H32C23S10N4 (P2_1, No. 4) by ML-hybrid DFT (HSE06) -> predicted band gap 2.70 eV
(010)-oriented Ag4BaCa2 surface (P-1, No. 2) by ML-DFT (r2SCAN) -> work function 2.72 eV
LaRhSi3 (I4mm, No. 107) by ML-DFT (r2SCAN) -> predicted band gap 0.00 eV
Am4Bi3LaO12 (P1, No. 1) by ML-r²SCAN+U -> mean electron effective mass 13.4 m_e
LiO32ScTi15 (Pmm2, No. 25) by ML-B3LYP -> electronic permittivity 4.57
Pb3Sb in contact with a-ZrO2 by ML-DFT (r2SCAN) (remark: a learned potential made the glass) -> unrelaxed work of separation 0.25 J/m²
tantalum lead niobium oxide glass (Pb/(Ta+Pb+Nb) = 0.37, Nb/(Ta+Pb+Nb) = 0.07) by ML-r²SCAN+rVV10 (remark: a learned potential made the glass) -> formation energy -2.61 eV/atom
(100)-oriented Nd3Sn5Ti5 surface (C2/m, No. 12) by ML-DFT (r2SCAN) -> adsorption energy of O by r2SCAN -3.17 eV
Ir(001) coating on ZrO2-terminated BaZrO3(001) by ML-r²SCAN+rVV10 (remark: this method failed a lab check) -> work of separation 1.81 J/m²
CaTi2O5 (Pbam), (041) surface by ML-DFT (r2SCAN) -> surface energy 1.02 J/m2
amorphous Ge66Si24Ti10 oxide by ML-DFT (r2SCAN) (remark: a learned potential made the glass) -> static dielectric constant 5.53
Zn2Sn2As3P (C2), C on P's site, in the growth that favours it most by ML-r²SCAN+rVV10 with HSE06 band edges (remark: further charges may be stable) -> formation energy with Fermi level in mid gap 2.27 eV
monolayer SnS on Zn(0001) by ML-r²SCAN+rVV10 with HSE06 band edges (remark: this method failed a lab check) -> electron barrier 0.89 eV
LaNb11Sn8Ge7Au3 (R-3c) by ML-DFT (r2SCAN) -> predicted band gap 0.00 eV
Nb3In on an O-terminated diamond(001) substrate by ML-r²SCAN with HSE06 band edges (remark: this method failed a lab check) -> electron barrier 3.42 eV
O4SrW (I4_1/a, No. 88) by ML-hybrid DFT (HSE06) -> electronic permittivity 3.22